Estimates, from a fitted model

Columns: ML-estimated average volume per atom [Å³]; ML-estimated formation enthalpy [eV per atom]; ML-estimated compression modulus [GPa]
Sr₂PrAsO₆, 14.14 -2.95 130
HYO2 (R-3m), 11.22 -2.92 100
MgO₃Yb (#14), 11.08 -3.22 160
Tb₀.₇₅Zr₀.₂₅, 29.5 -0.07 46
CCr0.8Ti0.2, 8.93 -0.26 270
Ag₀.₀₃₁₈Cu₀.₄₉₈₂Fe₀.₅₄Cr₂.₀₅Se₄, 19.87 -0.64 72
K₂CuAs, 28.0 -0.41 22
NdAl₃(LaO₃)₄, 12.27 -3.73 170
Al₃Mn₂Pd₃, 14.63 -0.63 120
Na₄Al₃Si₀.₀₂Ge₂.₉₈BrO₁₂, 16.06 -2.52 61
CuIrNaSe₃, 20.6 -0.53 51
Ca₂Zn₅Sn₃Ge₅, 21.2 -0.25 60
Sr₂HfIr₀.₉₉Bi₀.₀₁O₆ (#12), 12.96 -2.77 180
KPd2S3, 22.7 -0.69 30
BaIO₃, 18.40 -1.75 42
SrNa2CoSb2S8, 24.0 -0.84 28
Sm₄O₃N₂, 16.12 -2.88 120
PH5Ru2SN3O3 (P21/c), 10.73 -0.74 41
BaSn₄Ir₂ (#130), 23.9 -0.50 90
LaCO2Cl (P21/m), 16.14 -2.54 66
YbBiBr₆, 34.2 -1.36 13
Cr3Br2O14, 14.93 -0.90 20
C₅Fe₄Hf₂, 10.08 -0.29 240
EuBr2, 31.8 -2.38 29
Cs₃CeF₇, 22.3 -3.48 24
BH₃C₁₃F₅, 11.79 -0.53 10
AlC4H5ON2F2, 10.10 -0.80 17
ScInFe, 18.28 -0.35 90
GdVSi₃, 16.62 -0.62 120
K2AlGa4, 26.1 -0.21 33
BaMnSn, 30.6 -0.47 32
Ba₂AgPO₄, 16.97 -2.61 68